Throughout this document, values are a machine-learned model's estimates of what the named functional would produce, not calculations or measurements. Some random noise has been added.

The estimated r2SCAN+rVV10 number for the work of separation of the Pd(001)/HfO2(-111) (baddeleyite structure) interface after the addition of 0.83 ML of C (remark: this method failed a lab check: a work of adhesion's change between two substrates) is about 0.7 J/m2.
The neutral-pair binding energy (positive when the pair is more stable than its separate neutral parts) obtained with estimated HSE06 for O substituting for Ge next to an extra Nb atom between lattice sites in germanium is 2.9 eV.
Based on estimated HSE06, the neutral-pair binding energy for the N-on-O substitution in the first coordination shell of a single Ag interstitial in fluorite CeO2 is estimated at 2.3 eV.
With estimated r2SCAN, the segregation energy (minimum dopant energy over interface sites minus its energy within the semiconductor) for interstitial Cu at the interface of BaGe6 on Si(001) (remark: an idealized interface) is -2.16 eV.
Q: What is the estimated r2SCAN minimum segregation energy (interface minus semiconductor interior, at the most favourable site) for the B-on-Si substitution at the Si(111) face beneath a layer of NbB (remark: an idealized interface)? A: about -1.81 eV.
[estimated r2SCAN] The relaxed adhesion energy (work per area to split the interface, minimized over which surface keeps the impurity) for the Ni(111)/RuO2(110) (rutile structure) junction incorporating Si impurities at 7.7e14 cm⁻² (remark: not checked against measurements) is 2.6 J/m².
Here the pairing energy (isolated neutral defects minus neutral pair, positive if bound) for the nearest-neighbour configuration of Nb at a site normally held by In and one As atom in place of a host In atom in In2O3 (Ia-3) is given by estimated HSE06 as 0.5 eV.
Here the neutral-state binding energy for one Li atom in place of a host Ge atom immediately neighbouring the Ca_Ge substitutional defect in Ge is given by estimated HSE06 as about 2.7 eV.
Note on the defect in silicon made by adding Ti at an interstitial site to a vacant site bordered by two Zn in substitutional positions: sequential binding energy (energy with which the preformed neutral cluster holds one further neutral interstitial) with estimated HSE06 is 2.5 eV.
System: the first-neighbour pair formed by the Co-on-Ga substitution and the V_O defect in Ga2O3; functional: estimated HSE06; defect-pair binding energy (all species neutral, positive for attraction): about -0.57 eV.
In the case of the first-neighbour pair formed by Br occupying one Se site and vanadium at a site normally held by Mo in monolayer MoSe2, the binding energy (cost of moving the two defects far apart, all species neutral) from estimated HSE06 is about 2.0 eV.
With the estimated r2SCAN functional, the solute segregation energy (energy with the dopant at its preferred interface site less that with it in the semiconductor) for the ZrMo2/Si(110) heterointerface hosting the Al_Si substitutional defect (remark: an idealized interface) works out to -1.85 eV.
Estimated segregation energy (final minus initial energy as the dopant leaves the semiconductor interior for the best interface site) for the Lu3Si5 (AlB2 type with ordered vacancies)/Ge(111) interface with a single Cu interstitial (remark: an idealized interface) (estimated r2SCAN): -1.8 eV.
If estimated HSE06 is used for a single Pt interstitial attached to a vacancy with three B on neighbouring lattice sites in Si (Fd-3m), the resulting attachment energy (one extra neutral interstitial joining a neutral cluster, positive if bound) is 3.84 eV.
Estimated r2SCAN predicts the dopant segregation energy (best interface site relative to the semiconductor interior, negative if the interface is preferred) for an extra Co atom between lattice sites at the plane of contact between Tl and SiGe(110) (remark: an idealized interface) to be -1.0 eV.
With the estimated HSE06 functional, the binding energy (neutral pair relative to its separate neutral parts, positive if bound) for bixbyite Y2O3 with a vacant Y site sitting right next to the Al-on-Y substitution works out to 0.06 eV.
In this work, the interfacial segregation energy for Nb at an interstitial site placed at the Er-on-Si(110) interface (remark: an idealized interface) at the estimated r2SCAN level is -2.6 eV.
Density functional theory with estimated HSE06 puts the defect-pair binding energy for wurtzite GaN containing interstitial F and Pt occupying one Ga site as nearest neighbours (remark: all defects neutral) at 2.35 eV.
